According to ML-r²SCAN, CrAu on amorphous HfO2 (remark: a learned potential made the glass) has a unrelaxed work of separation of 1.59 J/m².

According to ML-r²SCAN, BeTa on amorphous HfSiO4 (remark: a learned potential made the glass) has a unrelaxed work of separation of 2.22 J/m².

According to ML-r²SCAN, crystalline W3HfC4 on amorphous ZrO2 with 4.5 O/nm² between them (remark: a learned potential made the glass) has a unrelaxed work of separation of 3.46 J/m².

At the ML-r²SCAN level, amorphous SiO2 with a largely disordered NiZr overlayer (remark: a learned potential made the glass) shows a unrelaxed work of separation of 2.96 J/m².

At the ML-r²SCAN level, amorphous Al2O3 with a CaW overlayer (remark: a learned potential made the glass) shows a unrelaxed work of separation of 2.50 J/m².

According to ML-r²SCAN, amorphous SiO2 with a Ga3Ba overlayer (remark: a learned potential made the glass) has a unrelaxed work of separation of 1.38 J/m².

According to ML-r²SCAN, amorphous SiO2 with a crystalline IrZn overlayer (remark: a learned potential made the glass) has a unrelaxed work of separation of 0.62 J/m².

At the ML-r²SCAN level, largely disordered IrTl on amorphous HfO2 (remark: a learned potential made the glass) shows a unrelaxed work of separation of 0.70 J/m².

According to ML-r²SCAN, amorphous HfO2 with a BiPt overlayer (remark: a learned potential made the glass) has a unrelaxed work of separation of 0.23 J/m².

According to ML-r²SCAN, amorphous SiO2 with an Y3Pt overlayer (remark: a learned potential made the glass) has a unrelaxed work of separation of 3.08 J/m².

According to ML-r²SCAN, amorphous SiO2 with a Cd overlayer (remark: a learned potential made the glass) has a unrelaxed work of separation of 0.07 J/m².

According to ML-r²SCAN, ZrSc on amorphous HfO2 (remark: a learned potential made the glass) has a unrelaxed work of separation of 4.00 J/m².

According to ML-r²SCAN, Ga3Al on amorphous HfSiO4 (remark: a learned potential made the glass) has a unrelaxed work of separation of 0.75 J/m².

At the ML-r²SCAN level, amorphous ZrO2 with a Zn3V overlayer (remark: a learned potential made the glass) shows a unrelaxed work of separation of 1.12 J/m².

At the ML-r²SCAN level, amorphous HfO2 with a Ca3Cr overlayer, with 4.5 interfacial O atoms per nm² (remark: a learned potential made the glass) shows a unrelaxed work of separation of 3.14 J/m².

According to ML-r²SCAN, amorphous SiO2 with a Ni3Zr overlayer (remark: a learned potential made the glass) has a unrelaxed work of separation of 1.35 J/m².